Learned estimates of DFT results for real and hypothetical materials (not first-principles results):

Formula; Space group; System; Method; Remark; Result
Ni3B on AlGaN2(0001); -; -; ML-r2SCAN; -; interface energy 1.94 J/m²
GaSe monolayer in contact with RuO₂(110); -; -; ML-r²SCAN+rVV10 with HSE06 band edges; this method failed a lab check; electron barrier 2.09 eV
Rh(001) coating on spinel-type MgAl₂O₄(001); -; -; ML-r²SCAN+rVV10; this method failed a lab check; work of separation 1.14 J/m²
Sr₂NCl; R-3m; -; ML-r²SCAN+rVV10; without LO-TO splitting; highest zone-center phonon 395 cm⁻¹
monolayer GaS on Ca2N; -; -; ML-r²SCAN+rVV10 with HSE06 band edges; this method failed a lab check; electron barrier 0.34 eV
BaAl₂O(BO₃)₂; R32; silicon on the boron site (Si(B)), in the growth that favours it most; ML-r²SCAN with HSE06 band edges; further charges may be stable; formation energy with Fermi level in mid gap 2.03 eV
CrFeSiB2; P1; -; ML-r2SCAN; -; shear modulus 160 GPa
a-(Ga₂O₃)₀.₅₆(Al₂O₃)₀.₄₄; -; -; ML-r2SCAN; a learned potential made the glass; formation energy -2.62 eV/atom
CuSrGe₂; P2/m; -; ML-r2SCAN; -; bulk modulus 63 GPa
PtS₂ monolayer in contact with Zn(0001); -; -; ML-r²SCAN+rVV10 with HSE06 band edges; this method failed a lab check; electron barrier 0.66 eV
Zr₁₂InRhC₈; C2/m; -; ML-r2SCAN; -; phonon-limited resistivity at 300 K 62 μΩ cm
film of cubic YH₂(110) on tetragonal RbAlF₄(001); -; -; ML-r²SCAN+rVV10; this method failed a lab check; work of separation 0.30 J/m²
K4BaI6; R-3c; (02-21) surface; ML-r²SCAN+rVV10; -; surface energy 0.23 J/m²
Na₃Sr₃BiSb₂; Cm; -; ML-r²SCAN+rVV10; -; bulk modulus 30.2 GPa
Cu₂Nb₃AsS₆(151); Amm2; -; ML-r2SCAN; -; surface energy 0.68 J/m²
CuZn(110) coating on scheelite-type SrMoO₄(001); -; -; ML-r²SCAN+rVV10; this method failed a lab check; work of separation 0.50 J/m²